* KTaO3/BaHf0.25Sn0.75O3 heterojunction, strained to K0.5Ag0.5NbO3 (001): an ML model of a dielectric-dependent hybrid + spin-orbit coupling (remark: this method failed a lab check) valence band lineup (KTaO3 measured from BaHf0.25Sn0.75O3) 0.27 eV
* Ga2Te3 (gallium(III) telluride) in Fddd, neutral vacant Ga site, Ga-rich regime: ML-r2SCAN+rVV10 formation enthalpy 1.77 eV
* glassy Si20B16C32N32 (at.%, ρ = 2.286 g/cm³): ML-r2SCAN+rVV10 (remark: a learned potential made the glass) tensile modulus 178 GPa
* ScHf4 in Pm: ML-r2SCAN meta-GGA estimated bandgap energy 0.00 eV
* Ga2ZnLi4 in Cmcm: ML-r2SCAN meta-GGA rigidity modulus 31.2 GPa
* AgMg2GaS4 in I-4: ML-r2SCAN meta-GGA optical dielectric constant calculated with r2SCAN 4.78
* AlSb(110) with a SrRuO3(101) overlayer, lattice match 2: ML-r2SCAN+rVV10 with HSE06 band edges (remark: this method failed a lab check) Schottky barrier Φ_n 1.10 eV
* Pr2O2Se(01-11)/NaF(100) heterointerface: ML-r2SCAN+rVV10 with HSE06 band edges (remark: 4f levels left out) valence band lineup (Pr2O2Se measured from NaF) 4.63 eV
* AlGaN2(10-10)–PtBi interface: ML-r2SCAN with HSE06 band edges (remark: this method failed a lab check) Schottky barrier Φ_n 2.34 eV
* EuKSeO4 in P6_3: ML-DFT (PBEsol) incompressibility 43.1 GPa
* AlGaSeS in P3m1: ML-r2SCAN and r2SCAN+rVV10 low-frequency dielectric constant 8.0
* Rh6Zr2B in Fm-3m, neutral vacant Rh site, Rh-rich regime: ML-r2SCAN meta-GGA formation enthalpy 2.10 eV